Machine-learning estimates, not calculations

## cubic YB6(110) covered by bcc Cr(110)
ML-estimated r2SCAN+rVV10 results
ideal work of separation (W_sep): 3.64 J m⁻²

## P63/mmc NbSe2(0001) on C2/m Lu2Si2O7(010)
ML-estimated r2SCAN+rVV10 results
remark: this method failed a lab check: work of separation
ideal work of separation (W_sep): 0.56 J m⁻²

## inverse perovskite Ti3InN(111) covered by CsCl-type YAg(111)
ML-estimated r2SCAN+rVV10 results
ideal work of separation (W_sep): 2.51 J m⁻²

## tetragonal SnO2(100) covered by monoclinic Pt3Si(11-1)
ML-estimated r2SCAN+rVV10 results
remark: this method failed a lab check: work of separation
ideal work of separation (W_sep): 1.9 J m⁻²